Estimated by a model fitted to DFT

When interstitial Na next to interstitial O in monoclinic HfO2 (P21/c) is calculated with ML-predicted HSE06, the pair binding energy for (Na<sub>i</sub>–O<sub>i</sub>)[1-] formed from Na<sub>i</sub>[1+] + O<sub>i</sub>[2-] (positive means attraction) is 0.95 eV.

We ran surrogate HSE06 on I on O's site next to Li on Ge's site in alpha-quartz GeO2 (P3121) and found that its pair binding energy for (I<sub>O</sub>–Li<sub>Ge</sub>)[1-] formed from I<sub>O</sub>[1+] + Li<sub>Ge</sub>[2-] (positive means attraction) is 3.78 eV.

We ran ML-estimated HSE06 on phosphorus on the aluminum site neighboring a carbon interstitial (P<sub>Al</sub>–C<sub>i</sub>) in θ-Al<sub>2</sub>O<sub>3</sub> (C2/m, no. 12) (remark: shallow levels aren't counted) and found that its donor level (0/1+) above E<sub>v</sub> is 3.5 eV.

We ran ML-estimated r2SCAN on diffusion of interstitial iron in SiGe (F-43m, no. 216) (ordered zinc-blende, charge state +2) and found that its migration barrier is 0.75 eV.

When sulfur on the oxygen site neighboring a copper interstitial (S<sub>O</sub>–Cu<sub>i</sub>) in MgO is calculated with estimated HSE06, the pair binding energy for (S<sub>O</sub>–Cu<sub>i</sub>)[1+] formed from S<sub>O</sub>[0] + Cu<sub>i</sub>[1+] (positive means attraction) is 0.5 eV.

When lutetium on the silicon site neighboring an iron interstitial (Lu<sub>Si</sub>–Fe<sub>i</sub>) in α-quartz SiO<sub>2</sub> (P3<sub>2</sub>21, no. 154) is calculated with ML-HSE06 (remark: shallow levels aren't counted), the donor ionization energy (0/1+) is 4.94 eV.

We ran estimated HSE06 on interstitial Cl next to interstitial Mn in rhombohedral LaAlO3 (R-3c) and found that its pair binding energy for neutral defects (positive means attraction) is 1.17 eV.

When lithium on the indium site neighboring silicon on the indium site (LiIn–SiIn) in bixbyite In<sub>2</sub>O<sub>3</sub> is calculated with surrogate HSE06, the pair binding energy for (Li<sub>In</sub>–Si<sub>In</sub>)[2+] formed from Li<sub>In</sub>[1+] + Si<sub>In</sub>[1+] (positive means attraction) is 0.84 eV.

When Ag on Si's site next to Ag on Si's site in diamond cubic Si (Fd-3m) is calculated with estimated HSE06 (remark: shallow levels aren't counted), the donor level (0/1+) above E<sub>v</sub> is 0.08 eV.

We ran ML-HSE06 on lithium on the gallium site neighboring yttrium on the gallium site (LiGa–YGa) in GaN and found that its pair binding energy for (Li<sub>Ga</sub>–Y<sub>Ga</sub>)[0] formed from Li<sub>Ga</sub>[0] + Y<sub>Ga</sub>[0] (positive means attraction) is 0.35 eV.

When Cu on Zn's site next to Se on O's site in wurtzite ZnO (P63mc) is calculated with ML-HSE06, the pair binding energy for E<sub>F</sub> at the VBM (positive means attraction) is 0.56 eV.

When phosphorus on the boron site neighboring a hydrogen interstitial (P<sub>B</sub>–H<sub>i</sub>) in cubic BN is calculated with ML-HSE06, the pair binding energy for neutral defects (positive means attraction) is 2.82 eV.